Task: estimate the ML-r²SCAN shifted to the HSE06 gap result for tetragonal AlRb₂BSe₄ (space group I-4, No. 82).
Answer: refractive index along the c axis at 589 nm 2.18

Q: What does ML-r²SCAN shifted to the HSE06 gap+SOC give for RbK2IrO5 (space group Immm)?
A: The refractive index along the c axis at 589 nm is 2.40.

Q: What does ML-r²SCAN with HSE06's shift give for glassy Lu₀.₅₁Y₀.₄₉O₀.₆N₀.₆ (remark: a learned potential made the glass; this method failed a lab check)?
A: The refractive index n at λ = 633 nm is 2.369.

Task: estimate the ML-r2SCAN result for Zn6ReGe3B6Au3 (space group P1).
Answer: imaginary part of the dielectric constant due to interband transitions at 0.75 eV 25.2